Surrogate-model predictions for known or invented materials (not first-principles results).

[ML-r2SCAN+rVV10] (011) Sb₁₆O₁₇ surface (space group P1): surface formation energy = 0.32 J m⁻²
[ML-r2SCAN] (001) Tl₂InC₃ surface (space group P4mm): surface formation energy = 0.12 J m⁻²
[ML-LDA] (101̄0) Al₄Co₂Ni₆Ge₃ surface (space group P3m1): surface formation energy = 1.91 J m⁻²
[ML-r2SCAN+rVV10] (001) Tl₂In₂Se₃ surface (space group P2₁/c): surface formation energy = 0.37 J m⁻²
[ML-r2SCAN] (101) Y₁₂Bi₃PaO₂₈ surface (space group C2/m): surface formation energy = 0.94 J m⁻²
[ML-r2SCAN] (110) ReMn₂ surface (space group Immm): surface formation energy = 2.40 J m⁻²
[ML-r2SCAN] Th7ZrTe4N8 (space group P21), (001) surface: surface formation energy = 0.77 J m⁻²
[ML-PBEsol] (101) HfAu surface (space group P4/nmm): surface formation energy = 2.08 J m⁻²
[ML-r2SCAN] Ni9Zn2Al (space group P4/mmm), (100) surface: surface formation energy = 2.23 J m⁻²
[ML-r2SCAN] Y3W(PO4)4 (space group P1), (110) surface: surface formation energy = 0.79 J m⁻²
[ML-r2SCAN+D4] (100) PO₂Br surface (space group Pnma): surface formation energy = 0.11 J m⁻²
[ML-r2SCAN] (110) TiNi₁₅Ge₄ surface (space group P4/mmm): surface formation energy = 2.29 J m⁻²